Surrogate-model predictions for possibly hypothetical materials:

| formula | symmetry | case | theory | remark | transition level ε(0/-) measured from the VBM [eV] |
|---|---|---|---|---|---|
| KPO3 | P21/c | N on O's site | ML-r2SCAN with HSE06 band edges | further charges may be stable | 2.7 |